Estimates for ideal, clean interfaces

According to estimated r2SCAN+rVV10, LaCd (111) [Pm-3m] covered by Li (111) [Im-3m] has a work per unit area to separate the interface into two free surfaces of 1.46 J/m2.
According to estimated r2SCAN+rVV10, Hf (0001) bonded to Ti-terminated orthorhombic perovskite-type CaTiO3 (010) (remark: this method failed a lab check: a work of adhesion's change between two substrates) has a reversible work per unit area to separate the interface into two free surfaces of 2.83 J/m2.
At the estimated r2SCAN+rVV10 level, P42/mnm Ti2N(111) on R-3m RbHoO2(10-11) (remark: this method failed a lab check: work of separation) shows a work per unit area to separate the interface into two free surfaces of 0.91 J/m2.
At the estimated r2SCAN+rVV10 level, CuAu (110) [P4/mmm] covered by Ta2Se (001) [P4/nmm] shows a work per unit area to separate the interface into two free surfaces of 0.91 J/m2.
According to estimated r2SCAN+rVV10, Y(0001) on GeO2(100) (rutile structure) (remark: this method failed a lab check: a work of adhesion's change between two substrates) has a reversible work per unit area to separate the interface into two free surfaces of 4.52 J/m2.
According to estimated r2SCAN+rVV10, P4132 Ta3Al2C(110) on P-3m1 NiTe2(0001) has a work per unit area to separate the interface into two free surfaces of 2.06 J/m2.
At the estimated r2SCAN+rVV10 level, YPd3 (110) [Pm-3m] covered by Ti (10-11) [P63/mmc] shows a work per unit area to separate the interface into two free surfaces of 4.46 J/m2.
At the estimated r2SCAN+rVV10 level, NdOCl (001) [P4/nmm] covered by Sc3InN (100) [Pm-3m] (remark: this method failed a lab check: work of separation) shows a work per unit area to separate the interface into two free surfaces of 0.65 J/m2.
At the estimated r2SCAN+rVV10 level, Cu(111) on In2O3(110) (bixbyite structure) (remark: this method failed a lab check: a work of adhesion's change between two substrates) shows a reversible work per unit area to separate the interface into two free surfaces of 1.68 J/m2.
According to estimated r2SCAN+rVV10, Fm-3m NiSi2(111) on Pm-3m HfRu(100) has a work per unit area to separate the interface into two free surfaces of 4.63 J/m2.
According to estimated r2SCAN+rVV10, BaTiO3 (210) [P4mm] covered by Ba2PCl (0001) [R-3m] has a work per unit area to separate the interface into two free surfaces of 0.72 J/m2.
According to estimated r2SCAN+rVV10, BeSe (100) [F-43m] covered by W (100) [Im-3m] (remark: this method failed a lab check: work of separation) has a work per unit area to separate the interface into two free surfaces of 2.71 J/m2.
At the estimated r2SCAN+rVV10 level, VB (001) [Cmcm] covered by Nb2C (100) [Pnma] shows a work per unit area to separate the interface into two free surfaces of 3.97 J/m2.
At the estimated r2SCAN+rVV10 level, Bi (01-12) [R-3m] covered by SrTl (110) [Pm-3m] shows a work per unit area to separate the interface into two free surfaces of 1.17 J/m2.
According to estimated r2SCAN+rVV10, Cu (001) bonded to anti-anatase-type Mo2N (100) (remark: this method has passed no lab check, and failed one on pairs that react) has a reversible work per unit area to separate the interface into two free surfaces of 2.96 J/m2.
At the estimated r2SCAN+rVV10 level, TiIr3 (100) [Pm-3m] covered by Nb6C5 (110) [C2/m] shows a work per unit area to separate the interface into two free surfaces of 4.52 J/m2.
At the estimated r2SCAN+rVV10 level, Pd (001) bonded to matlockite-type LaOCl (001) (remark: this method failed a lab check: a work of adhesion's change between two substrates) shows a reversible work per unit area to separate the interface into two free surfaces of 0.74 J/m2.
At the estimated r2SCAN+rVV10 level, R-3m Sb(01-15) on Pmn21 TaIrTe4(001) shows a work per unit area to separate the interface into two free surfaces of 0.26 J/m2.
At the estimated r2SCAN+rVV10 level, Fm-3m Ir(110) on P6422 TaSi2(0001) shows a work per unit area to separate the interface into two free surfaces of 5.39 J/m2.
At the estimated r2SCAN+rVV10 level, ThP (100) [Fm-3m] covered by WC (10-10) [P-6m2] shows a work per unit area to separate the interface into two free surfaces of 2.45 J/m2.
According to estimated r2SCAN+rVV10, Ca3Ti2O7 (100) [Cmc21] covered by C (100) [Fd-3m] has a work per unit area to separate the interface into two free surfaces of 2.02 J/m2.
At the estimated r2SCAN+rVV10 level, Ce(111) on NaTaO3(120) (orthorhombic perovskite structure) (remark: this method failed a lab check: a work of adhesion's change between two substrates) shows a reversible work per unit area to separate the interface into two free surfaces of 1.89 J/m2.
At the estimated r2SCAN+rVV10 level, C (110) [Fd-3m] covered by Co2B (211) [I4/mcm] (remark: this method failed a lab check: work of separation) shows a work per unit area to separate the interface into two free surfaces of 4.48 J/m2.
At the estimated r2SCAN+rVV10 level, P63/mmc Os(10-10) on Cmcm Pd3S(111) shows a work per unit area to separate the interface into two free surfaces of 4.06 J/m2.